None of the values below was calculated or measured; each is a machine-learned estimate of what the named method would yield. Some random noise has been added.

The ML-predicted r2SCAN+rVV10 relaxed interfacial work of separation for a film of Al(111) on HfO2(001) (tetragonal zirconia type) with 9.4e14 atoms/cm² of B at the interface (remark: this method failed a lab check: a work of adhesion's change between two substrates) is 1.4 J m⁻².
With exchange and correlation described by ML-predicted r2SCAN meta-GGA, the relaxed interfacial work of separation for the Na(110)/ZrO2(111) (baddeleyite type) boundary decorated with 1.2e15 atoms/cm² of N (remark: not checked against measurements) is 0.7 J m⁻².
ML-predicted HSE06 hybrid DFT sequential binding energy (energy with which the preformed neutral cluster holds one further neutral interstitial) for silicon-I containing O at an interstitial site attached to a complex of one vacancy and three As on adjoining lattice sites: about 1.5 eV.
Method: ML-predicted HSE06 hybrid DFT; property: interstitial trapping energy; structure: the Ag_i defect bound to a vacant site bordered by four In in substitutional positions in Si (remark: all defects neutral); value: about 2.0 eV.
For a substitutional Ge atom sitting between the VN film and the Si(110) surface (remark: an idealized interface), we find the ML-predicted r2SCAN meta-GGA interface segregation energy to be -0.1 eV.
As for the RuAl(110)/α-MoB-type MoB(112) interface with 2.6e14 Cr atoms per square centimetre (remark: not checked against measurements), the relaxed film-substrate work of separation with ML-predicted r2SCAN meta-GGA comes out at 3.5 J m⁻².
ML-predicted r2SCAN meta-GGA predicts the work of separation (relaxed, with the impurity staying on whichever surface gives the lower energy) for the Al3Sc(111)/B-terminated aluminium diboride-type VB2(0001) interface after the addition of 1/2 ML of O (remark: not checked against measurements) to be about 1.5 J m⁻².
For reference, the ML-predicted HSE06 hybrid DFT binding energy (positive if they attract) (between neutral defects) for Pd on Si's site next to Pd on Si's site in diamond cubic Si (Fd-3m) is about 0.6 eV.
Using ML-predicted HSE06 hybrid DFT, we find that the binding energy of the complex (neutral defects, > 0 is attractive) for a pair made of C replacing S and an interstitial Ni atom in cubic ZnS is about 3.8 eV.
